Estimates for ideal, clean interfaces

Within estimated r2SCAN+rVV10, orthorhombic MgSiN₂(100) on top of triclinic Te₃SeO₈(001) is found to have an interface separation energy of 1.14 J/m^2.
R-3m RbSmSe2(10-14) on F-43m ZnS(110) was studied in estimated r2SCAN+rVV10, where its interface separation energy equals 0.37 J/m^2.
Within estimated r2SCAN+rVV10, FeB-type ZrGe(001) on top of hexagonal Hf₅Al₃N(0001) is found to have an interface separation energy of 3.23 J/m^2.
Within estimated r2SCAN+rVV10, monoclinic Co₂Al₉(001) on top of cubic TaC(100) is found to have an interface separation energy of 2.27 J/m^2.
Within estimated r2SCAN+rVV10, R-3m Bi(0001) on Pm-3m YPt3(110) is found to have an interface separation energy of 2.37 J/m^2.
Within estimated r2SCAN+rVV10, Li(110) on TiO2(110) (rutile structure) (remark: this method failed a lab check: a work of adhesion's change between two substrates) is found to have a work of interfacial separation per unit area of 2.45 J/m^2.
Within estimated r2SCAN+rVV10, P-6m2 WC(10-10) on Pnma Cr3C2(100) is found to have an interface separation energy of 5.52 J/m^2.
Within estimated r2SCAN+rVV10, B2 PrHg(100) on top of cubic CdS(100) (remark: this method failed a lab check: work of separation) is found to have an interface separation energy of 2.52 J/m^2.
Within estimated r2SCAN+rVV10, Immm Na2PtO2(011) on I41/amd ZrSiO4(110) is found to have an interface separation energy of 0.61 J/m^2.
cubic CsPbF₃(100) on top of normal spinel MgIn₂S₄(100) was studied in estimated r2SCAN+rVV10, where its interface separation energy equals 0.51 J/m^2.
Within estimated r2SCAN+rVV10, P21/c Bi2O3(010) on I41/a BaWO4(101) is found to have an interface separation energy of 0.81 J/m^2.
orthorhombic V₃B₄(112) on top of NaCl-type InTe(100) was studied in estimated r2SCAN+rVV10, where its interface separation energy equals 1.47 J/m^2.
cubic RuGe(110) on top of α-GaF₃(101̄4) was studied in estimated r2SCAN+rVV10, where its interface separation energy equals 0.74 J/m^2.
cubic KBr(100) on top of orthorhombic P(010) was studied in estimated r2SCAN+rVV10, where its interface separation energy equals 0.25 J/m^2.
Within estimated r2SCAN+rVV10, cubic ZrRu(110) on top of cubic Laves phase YPt₂(110) is found to have an interface separation energy of 3.36 J/m^2.
C11b TaNi₂(112) on top of cubic TiW(100) [bcc (100)] was studied in estimated r2SCAN+rVV10, where its interface separation energy equals 5.4 J/m^2.
monoclinic NbAs₂(201̄) on top of tetragonal Sr₂TiO₄(110) was studied in estimated r2SCAN+rVV10 (remark: this method failed a lab check: work of separation), where its interface separation energy equals 1.08 J/m^2.
face-centered cubic Ni(100) on top of 2H delafossite AgAlO₂(112̄0) was studied in estimated r2SCAN+rVV10 (remark: this method failed a lab check: work of separation), where its interface separation energy equals 1.74 J/m^2.
orthorhombic YCuS₂(100) on top of enargite-type Cu₃PSe₄(010) was studied in estimated r2SCAN+rVV10, where its interface separation energy equals 0.74 J/m^2.
I4/mmm Ba2ZrS4(001) on P21/c TaON(100) was studied in estimated r2SCAN+rVV10, where its interface separation energy equals 1.08 J/m^2.
monoclinic NbSb₂(101̄) on top of hexagonal close-packed Os(101̄0) was studied in estimated r2SCAN+rVV10, where its interface separation energy equals 2.76 J/m^2.
Within estimated r2SCAN+rVV10, L21 Co₂FeSi(110) on top of cubic Laves phase YPt₂(100) is found to have an interface separation energy of 3.52 J/m^2.
Within estimated r2SCAN+rVV10, hexagonal CuS(0001) on top of cubic Mg₂Sn(111) (remark: this method failed a lab check: work of separation) is found to have an interface separation energy of 1.25 J/m^2.
Within estimated r2SCAN+rVV10, I4/mmm MoSi2(101) on P63/mmc Ti(10-10) is found to have an interface separation energy of 4.48 J/m^2.
Ag(111) on YTaO₄(010) was studied in estimated r2SCAN+rVV10 (remark: this method failed a lab check: a work of adhesion's change between two substrates), where its work of interfacial separation per unit area equals 0.58 J/m^2.
Within estimated r2SCAN+rVV10, ε-Ni₃N(0001) on top of α-W(111) is found to have an interface separation energy of 5 J/m^2.
Ca(111) on PtSi(111) (MnP structure) was studied in estimated r2SCAN+rVV10 (remark: this method has passed no lab check, and failed one on pairs that react), where its work of interfacial separation per unit area equals 2.65 J/m^2.
Within estimated r2SCAN+rVV10, cubic CoSi(111) on top of hexagonal LiPd(101̄0) is found to have an interface separation energy of 3.25 J/m^2.
Within estimated r2SCAN+rVV10, CsCl-type YAg(110) on top of fcc Cu(111) is found to have an interface separation energy of 2.76 J/m^2.
P63/mmc Ti3Al(0001) on Fm-3m Fe3Si(111) was studied in estimated r2SCAN+rVV10, where its interface separation energy equals 3.86 J/m^2.
Within estimated r2SCAN+rVV10, MAX-phase V₂GaC(0001) on top of body-centered cubic Nb(110) is found to have an interface separation energy of 5.05 J/m^2.
I4/mcm Hf2Si(211) on Cmcm HfSi2(021) was studied in estimated r2SCAN+rVV10, where its interface separation energy equals 3.24 J/m^2.